Estimates for ideal, clean interfaces

We ran ML-predicted r2SCAN+rVV10 on Pm-3n V3Sb(110) on P4/nmm LaOF(100) (remark: this method failed a lab check: work of separation) and found that its ideal work of separation (W_sep) is 2.12 J/m².
When a HgCdTe₂(100) [zincblende (110)]/Ca₄As₂O(001) stack is calculated with ML-predicted r2SCAN+rVV10, the ideal work of separation (W_sep) is 0.69 J/m².
We ran ML-predicted r2SCAN+rVV10 on a Ru₄Si₃(001)/CoS₂(100) stack and found that its ideal work of separation (W_sep) is 2.3 J/m².
We ran ML-predicted r2SCAN+rVV10 on a HfH₂(101)/Ta₂N(0001) stack and found that its ideal work of separation (W_sep) is 3.67 J/m².
When P63/mmc Be(0001) on F-43m GaAs(111)B is calculated with ML-predicted r2SCAN+rVV10 (remark: this method failed a lab check: work of separation), the ideal work of separation (W_sep) is 1.41 J/m².
We ran ML-predicted r2SCAN+rVV10 on a monoclinic BiVO₄(010)/CaO₂(001) stack and found that its ideal work of separation (W_sep) is 0.55 J/m².
We ran ML-predicted r2SCAN+rVV10 on Fm-3m Co2MnSi(110) on Pmmn Cu3Sn(100) and found that its ideal work of separation (W_sep) is 2.94 J/m².
We ran ML-predicted r2SCAN+rVV10 on a TiSi₂(001) (Fddd)/Pd(110) stack and found that its ideal work of separation (W_sep) is 4.25 J/m².